# Surrogate-model predictions for known or invented materials (not calculations)

ML-r2SCAN+rVV10 run on LiNb3Al3Ga (space group Cmc21), (110) surface finished: surface energy = 2.03 J/m²
ML-DFT (r2SCAN) run on amorphous Mo74La26 oxide (remark: a learned potential made the glass) finished: static dielectric constant = 14.3
an ML model of the study of a defect (r2SCAN, against HSE06's band edges) run on double perovskite GeLa2MgO6, Ag_i center (remark: further charges may be stable) finished: defect's formation energy in mid-gap, under the growth that favours it = 6.80 eV
ML-DFT (r2SCAN) run on a-Zn0.49Ga0.29Hf0.22O1.365 (remark: a learned potential made the glass) finished: static dielectric constant = 14.2
ML-DFT (r2SCAN) run on Ba3KNd3O20Si6 (space group Ama2, orthorhombic) finished: hole mass = 14.7 m_e
ML-DFT (r2SCAN) run on BiC2SZr4 (space group P-6m2, hexagonal) finished: resistivity at 300 K = 25.6 μΩ cm
an ML model of a dielectric-dependent hybrid + SOC run on SrHf0.5Ti0.5O3/SrTiO3 on Sr0.5Pb0.5TiO3(001) (remark: this method failed a lab check) finished: hole barrier from the first layer into the second = -0.52 eV
ML-r2SCAN+rVV10 with HSE06 band edges run on Ce(001) on LaScO3(100) (orthorhombic perovskite structure) finished: electron barrier = 1.28 eV
ML-DFT (r2SCAN) run on Mo73W27 amorphous alloy (remark: a learned potential made the glass; the modulus is about 15% above a fully relaxed glass's) finished: Young's modulus = 186 GPa
ML-HSE06 + SOC run on InGaP (50% In)–AlAsSb (93.75% Sb) heterointerface on a (110) InP substrate (remark: this method failed a lab check) finished: hole barrier from the first layer into the second = -0.74 eV
ML-r2SCAN+rVV10 run on AcHo4Sm7 (010) surface (space group Cm, monoclinic) finished: work function = 3.16 eV
ML-r2SCAN, quasi-harmonic to first order run on B6Co12Tb (space group R-3m, rhombohedral) finished: mean linear thermal expansion at 300 K by r2SCAN = 9.1 10⁻⁶/K
ML-r2SCAN+rVV10 run on Li9Na2O30RbSi12 (space group C2/m, monoclinic) finished: shear modulus = 29.3 GPa
ML-r2SCAN+rVV10 run on 1L MoSe2 contacted by Zn (0001) finished: unrelaxed work of separation = 0.46 J/m²
ML-r2SCAN with HSE06 band edges run on Ca2Sn (dicalcium stannide) (space group Pnma, orthorhombic), Gd_Ca center (remark: further charges may be stable; 4f levels left out) finished: transition level above valence band (0/-1) = 0.53 eV
ML-r2SCAN+rVV10 run on AgB3Se3Te2 (space group P1, triclinic), Va_Ag^{0} center, Ag-rich conditions finished: defect formation energy = 0.35 eV
ML-r2SCAN+rVV10 run on As5La3TeY3 (space group Pm, monoclinic) finished: predicted band gap = 0.00 eV
ML-DFT (r2SCAN) run on PtTe3 (space group P-3m1, trigonal) finished: mean linear thermal expansion at 300 K = 14.0 ppm/K
ML-DFT (r2SCAN) run on O4TeZn (space group F-43m, cubic), Va_Zn^{0} center, Zn-rich conditions finished: defect formation energy = 7.25 eV
ML-r2SCAN+rVV10 run on amorphous Hf60Nb24Al16 oxide (remark: a learned potential made the glass) finished: Young's modulus = 132 GPa
ML-hybrid DFT (HSE06) run on AgRb2S6U2 (space group C2/m, monoclinic) finished: predicted band gap = 0.55 eV
ML-DFT (r2SCAN) run on La2AlInPb5S10 (space group Cm) finished: electronic permittivity = 8.7
ML-r2SCAN+U run on Y19ZrMnSi2Mo5O43 (space group C2) finished: predicted band gap = 1.35 eV
ML-DFT (r2SCAN) run on IrO2 on InGaAs2(001) finished: interface energy = -1.27 J/m²
ML-r2SCAN+rVV10 run on amorphous W90Y10 oxynitride with 7% N (remark: a learned potential made the glass) finished: formation energy = -2.30 eV/atom
ML-hybrid DFT (HSE06) run on La8ZrMn3Ge2O15 (space group P212121) finished: predicted band gap = 1.86 eV
ML-DFT (r2SCAN) run on Ga2Mg2O5 (space group P-1, triclinic) finished: predicted band gap = 3.53 eV
ML-DFT (r2SCAN) run on SiGeS4 (space group P42/nmc) finished: energy of formation = -0.52 eV per atom
ML-r2SCAN+rVV10 with HSE06 band edges run on 1L PdSe2 contacted by Ru (10-10) (remark: this method failed a lab check) finished: electron barrier = 1.16 eV
an ML model of the study of adsorption in HSE06+D4 (starting from r2SCAN's structures) run on P7S3Y6Zr2 (001) surface (space group P4mm, tetragonal) finished: adsorption energy of O by HSE06+D4 = 0.23 eV
ML-DFT (r2SCAN) run on Yb2Si2Sb3Pd8Pt2 (space group P-1), (10-1) surface finished: surface energy = 1.01 J/m²
an ML model of a dielectric-dependent hybrid + SOC run on β-Al0.75In0.5Ga0.75O3–β-(In0.125Ga0.875)2O3 heterointerface on a (001) β-In2O3 substrate (remark: this method failed a lab check) finished: electron barrier from the first layer into the second = -0.34 eV